Task: estimate the ML-r2SCAN result for Tc6Li2NaO12 (P4mm).
Answer: shear modulus 82 GPa